README: all listed values are machine-learned estimates of what the stated method would give and should not be cited as calculations or measurements. Some random noise has been added.

This section concerns the Li_i defect at the interface of YGa2 on Si (100) (remark: an idealized interface), whose dopant segregation energy in ML-estimated r2SCAN is -0.8 eV.
In the case of substitutional magnesium on the Si site at the TiIr3/Si (100) interface (remark: an idealized interface), the segregation energy per dopant atom from ML-estimated r2SCAN is -2.72 eV.
The entry for bismuth on a host lattice site at an interface site in the Os/Si (110) stack (remark: an idealized interface) records the ML-estimated r2SCAN interface segregation energy (referenced to the dopant inside the semiconductor, negative if the best interface site attracts it) as about -0.37 eV.
In the ML-estimated r2SCAN description of tin on the Si sublattice at the interface of SiGe (100) with an overlayer of Sb (arsenic type) (remark: an idealized interface), the dopant segregation energy (best interface site relative to the semiconductor interior, negative if the interface is preferred) is -0.8 eV.
